Estimated by a model fitted to DFT

[ML-estimated r2SCAN+rVV10] cubic LuRh2(111)/hexagonal ZrB2(0001) interface: work of separation per unit area = 5.78 J/m2
[ML-estimated r2SCAN+rVV10] tetragonal Hf3Te2(001)/hexagonal Mg(0001) interface: work of separation per unit area = 0.49 J/m2
[ML-estimated r2SCAN+rVV10] C40 TaGe2(0001)/trigonal Er2O2Se(0001) interface (remark: this method failed a lab check: work of separation): work of separation per unit area = 1.41 J/m2
[ML-estimated r2SCAN+rVV10] trigonal Ta2C(01-11)/hexagonal Pd2Si(0001) interface: work of separation per unit area = 3.49 J/m2
[ML-estimated r2SCAN+rVV10] La(001) coating on YF3(001) (remark: this method failed a lab check: a work of adhesion's change between two substrates): interface separation energy = 1.01 J/m2
[ML-estimated r2SCAN+rVV10] Pm-3m ThRh3(111) on Pnnm PtGe2(010): work of separation per unit area = 3.08 J/m2
[ML-estimated r2SCAN+rVV10] FeB-type ZrGe(010)/α-Ta(110) interface: work of separation per unit area = 3.62 J/m2
[ML-estimated r2SCAN+rVV10] hexagonal TiSe(10-10)/hexagonal Hf2S(10-12) interface: work of separation per unit area = 2.69 J/m2
[ML-estimated r2SCAN+rVV10] P63mc ZnS(0001)B on Fm-3m CaF2(111): work of separation per unit area = 0.43 J/m2
[ML-estimated r2SCAN+rVV10] orthorhombic Cu2GeTe3(010)/tetragonal Nb5Te4(100) interface: work of separation per unit area = 0.37 J/m2
[ML-estimated r2SCAN+rVV10] cubic MnS(100)/tetragonal SrO2(001) interface: work of separation per unit area = 1.03 J/m2
[ML-estimated r2SCAN+rVV10] P-6m2 ZrTe(10-10) on Cmcm YGe3(010): work of separation per unit area = 1.93 J/m2